According to ML-r2SCAN+rVV10, melt-quenched amorphous Ga0.25As0.37Te0.38 (remark: a learned potential made the glass) has a Young's modulus of 29.8 GPa. At the ML-r2SCAN level, a-Co0.42Ga0.26Al0.19Zr0.13 (remark: a learned potential made the glass; the modulus is about 15% above a fully relaxed glass's) shows a Young's modulus of 128 GPa. According to ML-r2SCAN+rVV10, amorphous La44C43H13 at 1.983 g/cm³ (remark: a learned potential made the glass) has a Young's modulus of 53 GPa. At the ML-r2SCAN+rVV10 level, amorphous B93Y7 oxide (remark: a learned potential made the glass) shows a Young's modulus of 42.0 GPa. At the ML-r2SCAN+rVV10 level, melt-quenched amorphous Pb0.36Te0.3La0.17Ta0.17O1.64 (remark: a learned potential made the glass) shows a Young's modulus of 41.9 GPa. According to ML-r2SCAN+rVV10, melt-quenched amorphous Mg0.37Al0.25Hf0.23Nb0.15O1.58 (remark: a learned potential made the glass) has a Young's modulus of 131 GPa. At the ML-r2SCAN+rVV10 level, amorphous Si64K19Zr17 oxide (remark: a learned potential made the glass) shows a Young's modulus of 53 GPa. At the ML-r2SCAN+rVV10 level, melt-quenched amorphous B0.47Y0.31Hf0.22O1.61 (remark: a learned potential made the glass) shows a Young's modulus of 97 GPa. At the ML-r2SCAN+rVV10 level, melt-quenched amorphous Ta0.33Si0.57H0.1 (2.591 g/cm3) (remark: a learned potential made the glass) shows a Young's modulus of 179 GPa. At the ML-r2SCAN+rVV10 level, melt-quenched amorphous Si0.38Ti0.31Sc0.31O1.85 (remark: a learned potential made the glass) shows a Young's modulus of 94 GPa. At the ML-r2SCAN+rVV10 level, melt-quenched amorphous Ag0.33Ga0.31S0.36 (remark: a learned potential made the glass) shows a Young's modulus of 53 GPa. At the ML-r2SCAN+rVV10 level, amorphous Al63B37 oxynitride with 23% N (remark: a learned potential made the glass) shows a Young's modulus of 138 GPa. According to ML-r2SCAN+rVV10, amorphous 48HfO₂-41SiO₂-11TiO₂ (mol%) (remark: a learned potential made the glass) has a Young's modulus of 99 GPa. According to ML-r2SCAN+rVV10, melt-quenched amorphous Hf0.33S0.67 (remark: a learned potential made the glass) has a Young's modulus of 62 GPa. At the ML-r2SCAN+rVV10 level, melt-quenched amorphous tungsten lanthanum oxynitride (La/(W+La) = 0.44, N/(N+O) = 0.44) (remark: a learned potential made the glass) shows a Young's modulus of 80 GPa. According to ML-r2SCAN+rVV10, amorphous C36Sr16H31N17 at 2.382 g/cm³ (remark: a learned potential made the glass) has a Young's modulus of 121 GPa. According to ML-r2SCAN+rVV10, amorphous Te52Ge23Bi13Si12 oxide (remark: a learned potential made the glass) has a Young's modulus of 49.5 GPa. According to ML-r2SCAN, amorphous Co57Si26Ta17 (remark: a learned potential made the glass; the modulus is about 15% above a fully relaxed glass's) has a Young's modulus of 193 GPa. According to ML-r2SCAN+rVV10, amorphous Zr59Nb41 oxynitride with 65% N (remark: a learned potential made the glass) has a Young's modulus of 149 GPa. At the ML-r2SCAN+rVV10 level, amorphous Zr85Ga12Sc3 oxide (remark: a learned potential made the glass) shows a Young's modulus of 138 GPa. According to ML-r2SCAN+rVV10, melt-quenched amorphous Nb0.91Pb0.09O2.36 (remark: a learned potential made the glass) has a Young's modulus of 59 GPa. At the ML-r2SCAN+rVV10 level, melt-quenched amorphous Zr0.6Bi0.33Ti0.07O1.84 (remark: a learned potential made the glass) shows a Young's modulus of 96 GPa. At the ML-r2SCAN+rVV10 level, melt-quenched amorphous Ga0.86H0.14 (2.223 g/cm3) (remark: a learned potential made the glass) shows a Young's modulus of 80 GPa. According to ML-r2SCAN+rVV10, melt-quenched amorphous In0.11Ge0.04Te0.64Se0.21 (remark: a learned potential made the glass) has a Young's modulus of 20.9 GPa.